Within ML-r2SCAN+rVV10, amorphous WTaSi (atomic ratio W:Ta:Si = 43:11:46, mass density 2.861 g cm⁻³) (remark: a learned potential made the glass) is found to have a Young's modulus of 266 GPa.
Within ML-DFT-r2SCAN, amorphous FeTiTaMo (atomic ratio Fe:Ti:Ta:Mo = 40:36:16:8) (remark: a learned potential made the glass; the modulus is about 15% above a fully relaxed glass's) is found to have a Young's modulus of 113 GPa.
amorphous AsSbTeSe (atomic ratio As:Sb:Te:Se = 18:5:39:38) was studied in ML-r2SCAN+rVV10 (remark: a learned potential made the glass), where its Young's modulus equals 17 GPa.
Within ML-r2SCAN+rVV10, amorphous Sn₁₉.₁In₈Ge₇.₆O₆₅.₃ (remark: a learned potential made the glass) is found to have a Young's modulus of 111 GPa.
Within ML-r2SCAN+rVV10, amorphous Sn₂₄.₆Zn₆.₄Ge₃.₆In₁.₁O₆₄.₃ (remark: a learned potential made the glass) is found to have a Young's modulus of 118 GPa.
amorphous LuTeS (atomic ratio Lu:Te:S = 7:19:74) was studied in ML-r2SCAN+rVV10 (remark: a learned potential made the glass), where its Young's modulus equals 15 GPa.
amorphous Hf–Si–O–N (28.2 at.% Hf, 8 at.% Si, 46.6 at.% O and 17.2 at.% N) was studied in ML-r2SCAN+rVV10 (remark: a learned potential made the glass), where its Young's modulus equals 147 GPa.
Within ML-r2SCAN+rVV10, amorphous GeSiSbSe (atomic ratio Ge:Si:Sb:Se = 45:26:11:18) (remark: a learned potential made the glass) is found to have a Young's modulus of 62 GPa.